Learned estimates of DFT results for materials that may not exist.

* a-La0.7Ta0.3O1.8 on an InP substrate: ML-r2SCAN with hybrid band edges (remark: a learned potential made the glass; this method failed a lab check) electron tunneling barrier 2.62 eV
* interface of Ga0.875Al0.125As with Ga0.25Al0.75As (substrate: In0.125Al0.875Sb(001)): ML-HSE06 with spin–orbit coupling (remark: this method failed a lab check) valence band offset ΔEv (positive if lower in Al0.75Ga0.25As) 0.32 eV
* Fe3B(130) surface in P42/n: ML-r²SCAN work function φ 4.40 eV
* LaTb3O6 in Ia-3: ML-r²SCAN high-frequency relative permittivity 3.90
* Au(100) [Fm-3m] on La4Pt3O12(001) [P-1]: ML-r2SCAN+rVV10 (remark: this method failed a lab check) W_sep 1.02 J/m²
* SrCaSn in F-43m, calcium monovacancy, at the allowed chemical potentials that minimize its formation energy: ML-r2SCAN with HSE06 band edges (remark: further charges may be stable) ΔHf (EF = E_VBM + Eg/2) 1.66 eV
* CaRh in R-3m, (0001) surface: ML-r²SCAN ΔE_ads(CO) at the r²SCAN level -1.23 eV
* Ta4Ga in I4/m: ML-r²SCAN shear modulus μ 61 GPa
* Ti3Al in Cmcm: ML-r2SCAN+rVV10 predicted E_gap 0.00 eV
* Ba4In4H15F5 in P1: ML-HSE06 high-frequency relative permittivity 3.63
* NaF(110)/Os(0001) interface: ML-r2SCAN+rVV10 with HSE06 band edges n-type barrier height 3.76 eV
* Cs2MoO4 in C2/m: ML-r2SCAN+rVV10 shear modulus μ 9.7 GPa
* HfRu(110) [Pm-3m]/Y3GaO6(110) [Cmc21] interface: ML-r2SCAN+rVV10 with HSE06 band edges (remark: this method failed a lab check) n-type barrier height 1.41 eV
* Y20Si2H33N3F16 in Pna21: ML-r2SCAN+rVV10 effective mass of electrons 2.58 m0
* Ag2ZrS3 in C2/m: ML-r2SCAN+rVV10 predicted E_gap 1.19 eV
* CsLiMgH4 in R3m: ML-HSE06 predicted E_gap 4.13 eV